Approximate values from a learned model for real and hypothetical materials

β-Ga2O3/β-(AlxGa1−x)2O3 (x = 0.75) (substrate: β-Al0.75Ga1.25O3(010))
functional: an ML model of a dielectric-dependent hybrid + SOC
remark: this method failed a lab check
valence band offset of β-Ga2O3 with respect to β-Al1.5Ga0.5O3: 0.1 eV

CdxMg1−xS (x = 0.4375)/GaAs (substrate: InP(001))
functional: ML-HSE06 + SOC
remark: this method failed a lab check
conduction band offset of GaAs with respect to Cd0.4375Mg0.5625S: -0.3 eV

La2PdSn6(112) in Cmce, #64
functional: ML-r2SCAN
surface energy per unit area: 0.9 J m-2

La4NiAl in P21/m
functional: ML-r2SCAN
estimated band gap: 0.0 eV

Cu5GaO4(001) in C2, #5, from the bulk band edges
functional: ML-HSE06
ionization potential (IP): 5.7 eV

non-crystalline B0.4Si0.34Mg0.26O1.54
functional: ML-r2SCAN+rVV10
remark: a learned potential made the glass
energy of formation ΔEf: -2.8 eV atom⁻¹

Ca5Y5As6 in Pmm2
functional: ML-r2SCAN, quasi-harmonic to first order
mean linear thermal expansion coefficient at 300 K from r2SCAN: 12 ×10⁻⁶ K⁻¹

TiZrN2(10-10) in P6_3/mmc, #194
functional: ML-RPBE
RPBE-calculated nitrogen adsorption energy ΔE_N*: -0.9 eV

Zn2GaS2N(11-20) in R3m, #160
functional: ML-r2SCAN
ionization potential (IP): 6.1 eV

TiGaCu2 in I4/mmm
functional: ML-r2SCAN
compression modulus: 147 GPa

EuMgBi in Pmm2, #25
functional: ML-PBEsol
resistivity ρ at 300 K: 59 μΩ·cm

Ti(0001)/Y2Si2O7(111) interface
functional: ML-r2SCAN+rVV10 with HSE06 band edges
Schottky barrier height for electrons: 1.6 eV

Li2CaBeIn2N4(010) in Pc, #7
functional: ML-r2SCAN
surface energy per unit area: 1.2 J m-2

Pd10Se6S9 in Pmmn, #59, S_Pd, under the most favorable growth conditions for the defect
functional: ML-r2SCAN with HSE06 band edges
remark: further charges may be stable
formation energy for EF in the middle of the band gap: 1.2 eV

c-BN(001)–AuZn interface
functional: ML-r2SCAN
areal energy density of the interface: 4.6 J m-2

Ti12Si8TeS3 in P21/m, (001) surface
functional: an ML model of the study of adsorption in HSE06 (starting from r2SCAN's structures)
O adsorption energy (HSE06): 0.1 eV